Output of a DFT surrogate for known or invented materials (not first-principles results)

| Crystal | Method | Remark | Result |
|---|---|---|---|
| amorphous Sb84Ta12Al4 oxynitride with 39% N | ML-DFT-r2SCAN | a learned potential made the glass | estimated gap with tail states 1.98 eV |
| amorphous As33Sb14Se43Ga10 | ML-DFT-HSE06 | a learned potential made the glass | estimated gap without tail states 1.90 eV |